Surrogate-model predictions

With ML-estimated r2SCAN+rVV10, we obtain for cubic TiW(110) [bcc (110)] with a cubic HfB$_{12}$(110) overlayer a work of separation (WoS) of 5.93 J m-2.
With ML-estimated r2SCAN+rVV10, we obtain for rhombohedral KYS$_2$(10$\bar{1}$4) with a tetragonal Ba$_2$ZnN$_2$(001) overlayer a work of separation (WoS) of 1.19 J m-2.
With ML-estimated r2SCAN+rVV10, we obtain for cubic BAs(110) with an orthorhombic Pt$_2$Ge$_3$(100) overlayer (remark: this method failed a lab check: work of separation) a work of separation (WoS) of 1.81 J m-2.
With ML-estimated r2SCAN+rVV10, we obtain for rhombohedral AlF$_3$(10$\bar{1}$1) with a hexagonal V$_2$AlC(0001) overlayer (remark: this method failed a lab check: work of separation) a work of separation (WoS) of 1.53 J m-2.
Calculations on I4/mmm Y2BiO2(103) on Im-3m Mo(111) with ML-estimated r2SCAN+rVV10 yield a work of separation (WoS) of 2.1 J m-2.
Calculations on orthorhombic ZrPtGe(100) with a cubic LuRh$_2$(110) overlayer with ML-estimated r2SCAN+rVV10 yield a work of separation (WoS) of 4.36 J m-2.
Calculations on cubic Pb(100) with a tetragonal CuAu(001) overlayer with ML-estimated r2SCAN+rVV10 yield a work of separation (WoS) of 2.05 J m-2.
With ML-estimated r2SCAN+rVV10, we obtain for cubic MgRh$_2$O$_4$(110) with a cubic Au(110) overlayer (remark: this method failed a lab check: work of separation) a work of separation (WoS) of 2.07 J m-2.
With ML-estimated r2SCAN+rVV10, we obtain for monoclinic Pt$_5$Se$_4$(001) with a hexagonal Re(10$\bar{1}$0) overlayer a work of separation (WoS) of 2.69 J m-2.
Calculations on the Au(111)–zircon-structured ZrSiO$_4$(101) interface with ML-estimated r2SCAN+rVV10 (remark: this method failed a lab check: a work of adhesion's change between two substrates) yield an interfacial cleavage energy of 0.9 J m-2.
With ML-estimated r2SCAN+rVV10, we obtain for cubic RuTe$_2$(111) with a cubic VIr$_3$(111) overlayer (remark: this method failed a lab check: work of separation) a work of separation (WoS) of 2.46 J m-2.
Calculations on monoclinic Y$_2$GeO$_5$(20$\bar{1}$) with a trigonal ZrSe$_2$(0001) overlayer with ML-estimated r2SCAN+rVV10 yield a work of separation (WoS) of 0.52 J m-2.
With ML-estimated r2SCAN+rVV10, we obtain for rhombohedral Ba$_3$P$_2$O$_8$(0001) with a hexagonal BeO(0001)A overlayer a work of separation (WoS) of 1.77 J m-2.
With ML-estimated r2SCAN+rVV10, we obtain for Fd-3m ScNi2(111) on P63/mmc Os(0001) a work of separation (WoS) of 5.19 J m-2.
Calculations on monoclinic MoO$_2$(100) with an orthorhombic NbB(111) overlayer with ML-estimated r2SCAN+rVV10 yield a work of separation (WoS) of 2.64 J m-2.
Calculations on monoclinic NiPS$_3$(001) with a tetragonal MoO$_2$(101) overlayer with ML-estimated r2SCAN+rVV10 (remark: this method failed a lab check: work of separation) yield a work of separation (WoS) of 0.71 J m-2.
With ML-estimated r2SCAN+rVV10, we obtain for Zn(0001) on LiYF4(101) (scheelite structure) (remark: this method failed a lab check: a work of adhesion's change between two substrates) an interfacial cleavage energy of 0.3 J m-2.
With ML-estimated r2SCAN+rVV10, we obtain for cubic SrCl$_2$(111) with a hexagonal SrCuAs(0001) overlayer a work of separation (WoS) of 0.32 J m-2.
With ML-estimated r2SCAN+rVV10, we obtain for orthorhombic Pd$_3$Te$_2$(010) with a cubic ThTe(110) overlayer a work of separation (WoS) of 2.09 J m-2.
With ML-estimated r2SCAN+rVV10, we obtain for hexagonal AlB$_2$(10$\bar{1}$2) with a cubic Fe(100) overlayer a work of separation (WoS) of 3.85 J m-2.
Calculations on orthorhombic BiTi$_8$O$_7$(010) with a hexagonal HfB$_2$(0001) overlayer with ML-estimated r2SCAN+rVV10 yield a work of separation (WoS) of 3.49 J m-2.
Calculations on cubic LuPd(110) with a tetragonal InBi(001) overlayer with ML-estimated r2SCAN+rVV10 yield a work of separation (WoS) of 1.37 J m-2.
Calculations on trigonal Se(10$\bar{1}$0) with a trigonal Ta$_2$N(10$\bar{1}$0) overlayer with ML-estimated r2SCAN+rVV10 (remark: this method failed a lab check: work of separation) yield a work of separation (WoS) of 3.17 J m-2.
With ML-estimated r2SCAN+rVV10, we obtain for Cr(110) on SrO(110) (rock salt structure) (remark: this method failed a lab check: a work of adhesion's change between two substrates) an interfacial cleavage energy of 1.8 J m-2.